Estimated by a model fitted to DFT

{"formula": "1T-PtTe2(0001)/rhombohedral nickel(II) sulfide (02-21)", "xc": "ML-estimated r2SCAN+rVV10", "work of separation W_sep [J/m^2]": 0.7}
{"formula": "F-43m HoNiSb(110) on C2/m Ga2O3(100)", "xc": "ML-estimated r2SCAN+rVV10", "work of separation W_sep [J/m^2]": 0.95}
{"formula": "kesterite CZTS(100)/cubic argon(110)", "xc": "ML-estimated r2SCAN+rVV10", "work of separation W_sep [J/m^2]": 0.16}
{"formula": "Ca(001) on In2O3(11−20) (corundum structure)", "xc": "ML-estimated r2SCAN+rVV10", "remark": "this method failed a lab check: a work of adhesion's change between two substrates", "work of separation W_sep [J/m^2]": 2.91}
{"formula": "rhombohedral boron(10-11)/cubic copper(I) iodide (111)B", "xc": "ML-estimated r2SCAN+rVV10", "work of separation W_sep [J/m^2]": 1.43}
{"formula": "cubic lithium selenide (110)/half-Heusler VFeSb(110)", "xc": "ML-estimated r2SCAN+rVV10", "work of separation W_sep [J/m^2]": 1.48}
{"formula": "orthorhombic Pd3Te2(021)/rhombohedral KHoS2(0001)", "xc": "ML-estimated r2SCAN+rVV10", "remark": "this method failed a lab check: work of separation", "work of separation W_sep [J/m^2]": 0.41}
{"formula": "β-Ta2N(10-10)/CsCl-type TmTl(110)", "xc": "ML-estimated r2SCAN+rVV10", "work of separation W_sep [J/m^2]": 3.03}
{"formula": "tetragonal CoGa3(001)/cubic Sc3InN(100)", "xc": "ML-estimated r2SCAN+rVV10", "work of separation W_sep [J/m^2]": 2.96}
{"formula": "interface between Cu3Au(111) and potassium tantalate (110) (cubic perovskite type)", "xc": "ML-estimated r2SCAN+rVV10", "remark": "this method failed a lab check: a work of adhesion's change between two substrates", "work of separation W_sep [J/m^2]": 0.87}
{"formula": "cubic sodium chloride (100)/zinc-blende beryllium telluride (110)", "xc": "ML-estimated r2SCAN+rVV10", "work of separation W_sep [J/m^2]": 0.2}
{"formula": "zinc-blende zinc telluride (110)/cubic barium fluoride (110)", "xc": "ML-estimated r2SCAN+rVV10", "work of separation W_sep [J/m^2]": 0.57}